Values estimated by a neural network (not calculations)

Within ML-r2SCAN, monoclinic Ba₂Be₇Te₂S₇(10-4) in No. 4 is found to have an E_surf of 0.5 J/m².